Surrogate-model predictions

monoclinic ZrO₂ (space group P2₁/c, no. 14), N_{O}-Niᵢ associate / estimated HSE06 / binding energy E_b (energy cost of separating the pair) for (N_{O}-Niᵢ)⁺ formed from N_{O}⁻ + Niᵢ²⁺: 1.16 eV
beta-Ga₂O₃ (space group C2/m, no. 12), C_{O}-v_{Ga} associate / ML-predicted HSE06 / binding energy E_b (energy cost of separating the pair) for (C_{O}-v_{Ga})⁻ formed from C_{O}²⁺ + v_{Ga}³⁻: 3.88 eV
zinc-blende InP (space group F-43m), As on In's site next to Y on In's site / estimated HSE06 (remark: shallow levels aren't counted) / E_c − ε(2+/+): 0.77 eV
beta-Si₃N₄ (space group P6₃/m, no. 176), Sn_{Si}-Y_{Si} associate / ML-predicted HSE06 / binding energy E_b (energy cost of separating the pair) for (Sn_{Si}-Y_{Si})²⁻ formed from Sn_{Si}⁻ + Y_{Si}⁻: -0.33 eV
Si₂N₂O (space group Cmc2₁, no. 36), N-vacancy-assisted migration of N-site As, orthorhombic, 1- charge state / ML-r2SCAN / migration barrier: 4.48 eV
wurtzite GaN (space group P6₃mc, no. 186), Cd_{Ga}-Cuᵢ associate / surrogate HSE06 / binding energy E_b (energy cost of separating the pair) for (Cd_{Ga}-Cuᵢ)⁺ formed from Cd_{Ga}⁻ + Cuᵢ²⁺: 1.32 eV
cubic In₂O₃, C_{O}-Cd_{In} associate / estimated HSE06 (remark: shallow levels aren't counted) / E_c − ε(5+/3+): 0.73 eV
monoclinic HfO2 (space group P21/c), N on O's site next to interstitial Cr / ML-estimated HSE06 / binding energy E_b (energy cost of separating the pair) for (N_{O}-Crᵢ)³⁻ formed from N_{O}⁻ + Crᵢ²⁻: -0.22 eV